## Pt2Au5 in C2/m
ML-r2SCAN results
ε″ (interband, 0.75 eV): 34.4

## Ba2Sr4V12Cu3Ru9 in P2/m
ML-r2SCAN results
absorptive part ε2 of the interband dielectric function averaged from 800 to 2500 nm: 34.8